β-Al0.25In0.5Ga1.25O3/β-Al0.75In0.25GaO3 on β-Al1.5Ga0.5O3(−201) by an ML model of a dielectric-dependent hybrid with spin–orbit coupling (remark: this method failed a lab check) -> valence band lineup (β-Al0.25In0.5Ga1.25O3 measured from β-Al0.75In0.25GaO3) 0.3 eV
amorphous gallium-germanium-silicon-selenium-sulfur (25 at.% Ga, 28 at.% Ge, 17 at.% Si, 19 at.% Se and 11 at.% S) by ML-r2SCAN+D3 (remark: a learned potential made the glass) -> estimated Eg (without band tails) 1.6 eV
film of crystalline Nb3MoN4 on a-HfO2, with 7 interfacial O atoms per nm² by ML-r²SCAN (remark: a learned potential made the glass; this method failed a lab check) -> eWF 5.3 eV
amorphous Te22.9Si9.1Al1.7O66.4 by ML-r2SCAN+rVV10 (remark: a learned potential made the glass) -> volumetric mass density 4.7 g/cc
β-tellurium(VI) oxide(01-12) surface by ML-r2SCAN+rVV10 -> ionization energy 8.3 eV
triclinic LiCa3Al8Tc4O26 (P1, triclinic) by ML-r²SCAN -> heat of formation -2.7 eV atom⁻¹
amorphous Si22.2Li7.8Zr5.5P1.5O63 by ML-r2SCAN+rVV10 (remark: a learned potential made the glass) -> ΔEf -3.0 eV atom⁻¹
rhombohedral HfInBi2 (R-3m, rhombohedral) by ML-r2SCAN+rVV10 -> plasma frequency 5.3 eV
triclinic Hf2Ti2N3 (P-1, triclinic) by ML-r²SCAN -> G 137 GPa
Sr4Ag (Fdd2), (010) surface by an ML model of the study of adsorption in HSE06+D4 (starting from r2SCAN's structures) -> adsorption energy ΔE_S calculated with HSE06+D4 -3.4 eV
NaAgBr2 (Cmcm), (110) surface by ML-r2SCAN+rVV10 -> surface energy per unit area 0.3 J/m2
trigonal RhGa5 (P-3m1, trigonal) by ML-r2SCAN+rVV10 -> bulk modulus B0 95 GPa